Estimated by a model fitted to DFT

| Formula | Symmetry | Case | Theory | Remark | Result |
|---|---|---|---|---|---|
| beta-Ga2O3 | - | Sr on Ga's site next to Zn on Ga's site | ML-HSE06 | shallow levels aren't counted | energy of the +1/0 transition above the valence band top 0.67 eV |
| 4H-SiC | - | In_C-P_Si complex | surrogate HSE06 | shallow levels aren't counted | transition level for +1/0 relative to the VBM 1.09 eV |
| monoclinic ZrO2 | - | interstitial Co in the first coordination shell of an extra O atom between lattice sites | ML-HSE06 | shallow levels aren't counted | E(+3/+2) − E_VBM 1.24 eV |
| quartz-type GeO2 | - | Si on Ge's site next to Sn on Ge's site | ML-predicted HSE06 | shallow levels aren't counted | energy of the +1/0 transition above the valence band top 0.23 eV |
| monoclinic HfO2 | P21/c | complex of Ag at a Hf site and a Na atom at an interstitial site | estimated HSE06 | shallow levels aren't counted | transition level above valence band (0/-1) 1.43 eV |
| HfSiO4 | I41/amd | K_Si-W_Hf complex | estimated HSE06 | shallow levels aren't counted | -4/-6 thermodynamic level (from VBM) 6.99 eV |
| bulk 2H-WS2 | - | Al on W's site next to Ga on W's site | ML-predicted HSE06 | shallow levels aren't counted | position of the -1/-2 level above the VBM 0.57 eV |
| bulk hexagonal BN | - | complex of C replacing a B atom and a Ni interstitial | ML-HSE06 | shallow levels aren't counted | transition level for +2/+1 relative to the VBM 0.81 eV |